Crystal & Space group & Functional & E$_{form}$ [eV/atom] \\
\hline
Li2CdNb4Ru4Zr4 & P-42m & ML-HSE06 & -0.35 \\
Pt5Zn6 & Pbam & ML-r²SCAN & -0.56 \\
Zn$_{3}$SiAs$_{4}$ & Pmna, No. 53 & ML-r²SCAN+rVV10 & -0.16 \\
LaOs$_{2}$B$_{2}$ & Fddd, No. 70 & ML-r²SCAN & -0.50 \\
In$_{3}$Ga$_{3}$Fe$_{8}$Sb$_{6}$O$_{30}$ & Pnma, No. 62 & ML-r²SCAN+U & -1.72 \\
Ti$_{4}$NbC$_{4}$ & R3c, No. 161 & ML-r²SCAN & -0.88 \\
HfAl$_{6}$Rh & P2$_{1}$/m, No. 11 & ML-r²SCAN & -0.45 \\
Be2NbInPd3Pt & R-3m & ML-PBEsol & -0.44 \\
CeErH6C2S2O14 & P41 & ML-r²SCAN & -1.79 \\
HfZrB$_{4}$ & Immm, No. 71 & ML-r²SCAN & -1.08 \\
CaAs$_{2}$O$_{6}$ & C2/c, No. 15 & ML-r²SCAN & -1.83 \\
MnFePtGa & F-43m & ML-r²SCAN & -0.37 \\